1. a-LaSiTiON (21.2 at.% La, 14.3 at.% Si, 3.1 at.% Ti, 51 at.% O and 10.4 at.% N): ML-HSE (remark: a learned potential made the glass) predicted electronic band gap taking tail states into account 4.13 eV
2. amorphous Ge₀.₆₆Al₀.₃₄O₀.₉₂N₀.₆₁: ML-HSE (remark: a learned potential made the glass) predicted electronic band gap taking tail states into account 3.62 eV
3. amorphous Se₄₇As₄₄Te₉: ML-HSE (remark: a learned potential made the glass) predicted bandgap energy with band tails omitted 1.98 eV
4. amorphous SiO₂-Al₂O₃ (28.2 mol% Al₂O₃, balance SiO₂): ML-HSE (remark: a learned potential made the glass) predicted electronic band gap taking tail states into account 5.78 eV
5. amorphous La₂O₃-doped SiO₂ (3.6 mol% La₂O₃): ML-HSE (remark: a learned potential made the glass) predicted electronic band gap taking tail states into account 6.15 eV
6. amorphous Si₀.₇₂Sr₀.₂₈O₁.₂₉N₀.₂₈: ML-HSE (remark: a learned potential made the glass) predicted electronic band gap taking tail states into account 4.48 eV
7. amorphous Se₆₅Si₁₆S₁₃Sb₆: ML-r2SCAN+D3 (remark: a learned potential made the glass) predicted bandgap energy with band tails omitted 1.78 eV
8. amorphous Al₂O₃-La₂O₃-SiO₂-SrO (25.8 mol% La₂O₃, 19.4 mol% SiO₂ and 19.4 mol% SrO, balance Al₂O₃): ML-HSE (remark: a learned potential made the glass) predicted electronic band gap taking tail states into account 5.27 eV
9. amorphous Y₂O₃-SiO₂-Nb₂O₅ (37.4 mol% SiO₂ and 4.9 mol% Nb₂O₅, balance Y₂O₃): ML-HSE (remark: a learned potential made the glass) predicted electronic band gap taking tail states into account 4.95 eV
10. amorphous Ge₅₇Se₁₈S₁₇Si₈: ML-r2SCAN+D3 (remark: a learned potential made the glass) predicted bandgap energy with band tails omitted 1.34 eV
11. amorphous Si₀.₇₆La₀.₂₄O₁.₄₁N₀.₃₁: ML-r²SCAN (remark: a learned potential made the glass) predicted electronic band gap taking tail states into account 3.59 eV
12. amorphous Se₄₅Si₃₈As₉Ga₈: ML-r2SCAN+D3 (remark: a learned potential made the glass) predicted bandgap energy with band tails omitted 1.86 eV
13. amorphous La₂O₃-Al₂O₃-SiO₂-Sc₂O₃ (23.4 mol% Al₂O₃, 13.1 mol% SiO₂ and 1.9 mol% Sc₂O₃, balance La₂O₃): ML-r²SCAN (remark: a learned potential made the glass) predicted electronic band gap taking tail states into account 4.06 eV
14. amorphous Ge₀.₇₄Al₀.₂₆O₀.₉₅N₀.₆₁: ML-r²SCAN (remark: a learned potential made the glass) predicted electronic band gap taking tail states into account 2.74 eV
15. amorphous Si66La17Cd17 oxynitride with 15% N: ML-r²SCAN (remark: a learned potential made the glass) predicted electronic band gap taking tail states into account 3.29 eV
16. amorphous Te₅₈Ge₂₁Se₁₇Ga₄: ML-HSE (remark: a learned potential made the glass) predicted bandgap energy with band tails omitted 1.41 eV